Approximate values from a learned model for materials that may not exist:

We ran ML-r2SCAN with HSE06's shift on amorphous aluminum-selenium-sulfur (28 at.% Al, 52 at.% Se and 20 at.% S) (remark: a learned potential made the glass; this method failed a lab check) and found that its estimated optical band gap (Tauc) is 2.02 eV.
When amorphous Ge13.6Si12.2In9.1O65.2 is calculated with ML-r2SCAN with HSE06's shift (remark: a learned potential made the glass; this method failed a lab check), the estimated optical band gap (Tauc) is 3.98 eV.
When amorphous Hf71Al21Zr8 oxynitride with 65% N is calculated with ML-r2SCAN with HSE06's shift (remark: a learned potential made the glass; this method failed a lab check), the estimated optical band gap (Tauc) is 3.10 eV.
We ran ML-r2SCAN with HSE06's shift on amorphous germanium-antimony-sulfur (31 at.% Ge, 33 at.% Sb and 36 at.% S) (remark: a learned potential made the glass; this method failed a lab check) and found that its estimated optical band gap (Tauc) is 0.50 eV.
We ran ML-r2SCAN with HSE06's shift on amorphous Si19.2Al12.6Li4.2Sr2.3O61.7 (remark: a learned potential made the glass; this method failed a lab check) and found that its estimated optical band gap (Tauc) is 6.50 eV.
When amorphous Si16Ba16.4B12O34.5N21.2 is calculated with ML-r2SCAN with HSE06's shift (remark: a learned potential made the glass; this method failed a lab check), the estimated optical band gap (Tauc) is 4.37 eV.
When amorphous germanium-arsenic-tellurium-selenium (41 at.% Ge, 16 at.% As, 20 at.% Te and 23 at.% Se) is calculated with ML-r2SCAN with HSE06's shift (remark: a learned potential made the glass; this method failed a lab check), the estimated optical band gap (Tauc) is 0.62 eV.
We ran ML-r2SCAN with HSE06's shift on amorphous Al64B28Si8 oxide (remark: a learned potential made the glass; this method failed a lab check) and found that its estimated optical band gap (Tauc) is 6.28 eV.
We ran ML-r2SCAN with HSE06's shift on amorphous germanium-tellurium-selenium (15 at.% Ge, 79 at.% Te and 6 at.% Se) (remark: a learned potential made the glass; this method failed a lab check) and found that its estimated optical band gap (Tauc) is 0.63 eV.
We ran ML-r2SCAN with HSE06's shift on amorphous indium-germanium-silicon-selenium (19 at.% In, 23 at.% Ge, 16 at.% Si and 42 at.% Se) (remark: a learned potential made the glass; this method failed a lab check) and found that its estimated optical band gap (Tauc) is 0.74 eV.
We ran ML-r2SCAN with HSE06's shift on amorphous Bi16.6P13.9Si3.4O66.2 (remark: a learned potential made the glass; this method failed a lab check) and found that its estimated optical band gap (Tauc) is 4.34 eV.
When amorphous Hf14.7Si9.7Ge9O66.7 is calculated with ML-r2SCAN with HSE06's shift (remark: a learned potential made the glass; this method failed a lab check), the estimated optical band gap (Tauc) is 5.59 eV.